Surrogate-model predictions

We ran ML-r2SCAN+rVV10 on P63/mmc Ta3AlC2(0001) on Pmmn RuB2(100) and found that its work of separation (WoS) is 5.06 J/m².
When Pm3̄m FeNi₃ (111)/P6₃/mmc AgCoO₂ (0001) is calculated with ML-r2SCAN+rVV10 (remark: this method failed a lab check: work of separation), the work of separation (WoS) is 2.45 J/m².
We ran ML-r2SCAN+rVV10 on Fd3̄m Si (100)/Pm3̄m Na₃OCl (100) and found that its work of separation (WoS) is 1.83 J/m².
When Pm3̄m NbRh₃ (100)/F4̄3m SiC (100) is calculated with ML-r2SCAN+rVV10 (remark: this method failed a lab check: work of separation), the work of separation (WoS) is 5.81 J/m².
When I4/mcm Zr2Ni(211) on Cmcm TaB(010) is calculated with ML-r2SCAN+rVV10, the work of separation (WoS) is 4.71 J/m².
We ran ML-r2SCAN+rVV10 on I4/mmm Pt₂Si (101)/P6₃mc MgTe (112̄0) (remark: this method failed a lab check: work of separation) and found that its work of separation (WoS) is 1.08 J/m².
When R3̄c LaAlO₃ (112̄0)/Pm3̄m CsBr (110) is calculated with ML-r2SCAN+rVV10, the work of separation (WoS) is 0.48 J/m².
When I-4 Ti3Ge(110) on Pm-3n W(100) is calculated with ML-r2SCAN+rVV10, the work of separation (WoS) is 5.22 J/m².
When R3̄m Ti₈C₅ (011̄5)/P3̄m1 Ti₂O (101̄0) is calculated with ML-r2SCAN+rVV10, the work of separation (WoS) is 4.04 J/m².
When P3̄m1 Mg₃Sb₂ (0001)/Pmn2₁ Ag₃AsS₄ (010) is calculated with ML-r2SCAN+rVV10, the work of separation (WoS) is 1.11 J/m².
We ran ML-r2SCAN+rVV10 on P6/mmm CoSn (202̄1)/P6₃/mmc Ti₃AlC₂ (0001) and found that its work of separation (WoS) is 3.88 J/m².
We ran ML-r2SCAN+rVV10 on I4/mcm Ni₂B (211)/P4₂/mnm IrO₂ (101) and found that its work of separation (WoS) is 2.93 J/m².
We ran ML-r2SCAN+rVV10 on Pm-3m ZrRu(100) on Fd-3m Ge(110) (remark: this method failed a lab check: work of separation) and found that its work of separation (WoS) is 4.19 J/m².
When Fd3̄m LaRu₂ (100)/Pnma Cr₃C₂ (001) is calculated with ML-r2SCAN+rVV10, the work of separation (WoS) is 4.02 J/m².
We ran ML-r2SCAN+rVV10 on P6₃/mmc V₂AlC (0001)/P6₃/mcm Hf₅Ge₃ (0001) and found that its work of separation (WoS) is 4.16 J/m².
When P63/mmc Ti(10-10) on I4/mmm HfH2(112) is calculated with ML-r2SCAN+rVV10, the work of separation (WoS) is 3.38 J/m².